Properties predicted by machine learning for materials that may not exist (not calculations)

[ML-r2SCAN] InGaTeO6 in P-31c, trigonal: highest phonon frequency = 749 cm-1
[ML-r2SCAN] NaSr3Gd(AsO4)3F in P-3, trigonal: highest phonon frequency = 915 cm-1
[ML-r2SCAN+rVV10] SrMgS2 in R-3m, rhombohedral: highest phonon frequency = 352 cm-1
[ML-r2SCAN+U] Cs2NiF4 in I4/mmm: highest phonon frequency = 434 cm-1
[ML-r2SCAN] CdNdLaO4 in P2_12_12_1, orthorhombic: highest phonon frequency = 589 cm-1
[ML-r2SCAN] SmTiO3Br in C2/m, monoclinic: highest phonon frequency = 805 cm-1
[ML-r2SCAN] CuSrAg2Te2F2 in P4mm: highest phonon frequency = 336 cm-1
[ML-r2SCAN] Hf4CoP in P4/mcc, tetragonal: highest phonon frequency = 287 cm-1
[ML-r2SCAN] DyAsSe4 in I4_1/acd, tetragonal: highest phonon frequency = 313 cm-1
[ML-r2SCAN] Na2AmAtO6 in R-3, rhombohedral: highest phonon frequency = 658 cm-1
[ML-r2SCAN] LiNbF6 in R-3: highest phonon frequency = 732 cm-1
[ML-r2SCAN] RaSrPtO3 in C2/m: highest phonon frequency = 688 cm-1